film of Mo2N on 4H-SiC(000-1) | ML-r²SCAN | interface energy E_int: 1.10 J/m^2
film of Cr3Ga on CdZnTe2(001) | ML-r²SCAN | interface energy E_int: 1.62 J/m^2